Surrogate-model predictions

According to estimated r2SCAN+rVV10, P6₃/mmc nickel antimonide (101̄1) with a Pm3̄m TiRe(110) overlayer has an ideal work of separation (W_sep) of 3.61 J/m². According to estimated r2SCAN+rVV10, Cmcm YGe₃(010) with a R3̄c nickel carbide (101̄4) overlayer has an ideal work of separation (W_sep) of 3.85 J/m². According to estimated r2SCAN+rVV10, P6₃/mmc tungsten diselenide (0001) with a P6₃/mmc titanium(0001) overlayer (remark: this method failed a lab check: work of separation) has an ideal work of separation (W_sep) of 1.46 J/m². According to estimated r2SCAN+rVV10, P4132 Ta3Al2C(100) on Pnnm NiSb2(010) has an ideal work of separation (W_sep) of 2.46 J/m². At the estimated r2SCAN+rVV10 level, the thallium(0001)–rock salt-structured lithium chloride (110) interface (remark: this method failed a lab check: a work of adhesion's change between two substrates) shows a separation work of 0.31 J/m². At the estimated r2SCAN+rVV10 level, P6₃/mmc copper(II) sulfide (0001) with a Fm3̄m dysprosium dihydride (111) overlayer shows an ideal work of separation (W_sep) of 2.81 J/m². According to estimated r2SCAN+rVV10, Pnma PdSi(011) on P63/m Ca5P3O12F(11-20) (remark: this method failed a lab check: work of separation) has an ideal work of separation (W_sep) of 1.06 J/m². At the estimated r2SCAN+rVV10 level, Pm3̄m ErMg(100) with an I4/m Hf₅Te₄(110) overlayer shows an ideal work of separation (W_sep) of 1.72 J/m². According to estimated r2SCAN+rVV10, the bismuth(0001)–Sn-terminated 211 MAX-structured titanium tin carbide (0001) interface (remark: this method has passed no lab check, and failed one on pairs that react) has a separation work of 0.65 J/m². At the estimated r2SCAN+rVV10 level, Fm3̄m copper(111) with a Pm3̄m TbMg(110) overlayer shows an ideal work of separation (W_sep) of 2.73 J/m². At the estimated r2SCAN+rVV10 level, R3̄m antimony(0001) with a R3̄m PtCoO₂(0001) overlayer shows an ideal work of separation (W_sep) of 2.98 J/m². At the estimated r2SCAN+rVV10 level, P3̄m1 platinum diselenide (0001) with a P4₂/mnm ruthenium dioxide (110) overlayer shows an ideal work of separation (W_sep) of 0.64 J/m². According to estimated r2SCAN+rVV10, P3̄m1 MgO₂H₂(0001) with a C2/c gadolinium niobate (010) overlayer has an ideal work of separation (W_sep) of 0.39 J/m². According to estimated r2SCAN+rVV10, P3̄1c Ti₆O(101̄0) with a Pm3̄m YbPd(110) overlayer has an ideal work of separation (W_sep) of 2.8 J/m². According to estimated r2SCAN+rVV10, Fm-3m Al(100) on Im-3m W(110) has an ideal work of separation (W_sep) of 4.41 J/m². According to estimated r2SCAN+rVV10, F-43m CdTe(110) on P3221 CaIr2P2(10-10) has an ideal work of separation (W_sep) of 0.95 J/m².